None of the values below was calculated or measured; each is a machine-learned estimate of what the named method would yield. Some random noise has been added.

The estimated HSE06 result for the binding energy (positive if they attract) (between neutral defects) of the complex formed by vanadium at an interstitial site and a substitutional copper impurity in diamond-cubic Ge is about 2.2 eV.
The estimated HSE06 value of the total binding energy for a vacant site bordered by two Be and one Ga in substitutional positions in diamond-cubic Ge (remark: all defects neutral) is about 2.2 eV.
Estimated HSE06 | Cd$_{Ge}$–Ti$_{Ge}$ in Ge | E$_{bind}$ for neutral pair from neutral constituents (energy released on pairing) | about 0.5 eV
Estimated HSE06 | a single Zr interstitial added to the vacancy-centred Bi3V cluster in diamond-cubic Ge (Fd-3m) (remark: all defects neutral) | interstitial-to-cluster binding energy | 1.5 eV
Estimated HSE06 binding energy (positive if they attract) (between neutral defects) for S on Ge's site next to Sn on Ge's site in diamond-cubic Ge (Fd-3m): 0.93 eV.
For the total neutral-cluster binding energy for the GaSb2V cluster in elemental silicon-I, the estimated HSE06 value is 4.3 eV.
Modelling interstitial Au next to interstitial Nb in zinc-blende SiGe (F-43m, an ordered alloy) with estimated HSE06, one finds that the complex binding energy for neutral pair from neutral constituents (energy released on pairing) is 0.9 eV.
For the boron-scandium pair (B_Si–Sc_i) in zinc-blende SiGe (F-43m, #216, modeled as an ordered alloy), the Eb (positive = bound) for neutral pair from neutral constituents at the estimated HSE06 level of theory is 2.0 eV.
With estimated HSE06, the binding energy of the complex for neutral pair from neutral constituents (energy released on pairing) for Cr on Ge's site next to interstitial Hf in zinc-blende SiGe (F-43m, an ordered alloy) is 2.42 eV.
Within estimated HSE06, the total neutral-cluster binding energy for a cluster of three C and one Ga substituted next to a vacancy in diamond-cubic Ge (Fd-3m) comes to about 1.0 eV.
System: Au on Si's site next to Ga on Si's site in diamond cubic Si (Fd-3m); functional: estimated HSE06; pair binding energy (neutral pair from neutral constituents, energy released on pairing): 0.69 eV.
The estimated HSE06 prediction for the interstitial trapping energy of a single Na interstitial bound to a vacancy with three Si on neighbouring lattice sites in Ge (remark: all defects neutral) is 1.1 eV.
We consider the Au_i defect added to a vacancy decorated with one Zn on adjacent substitutional sites in diamond cubic Si (Fd-3m, #227), for which the estimated HSE06 interstitial trapping energy (energy before capture minus energy after, neutral charge states throughout) is 5.2 eV.
Entry for the hafnium-niobium pair (Hf_Ge–Nbᵢ) in diamond-cubic germanium: estimated HSE06 association energy (isolated defects minus complex) for neutral pair from neutral constituents = 1.82 eV.
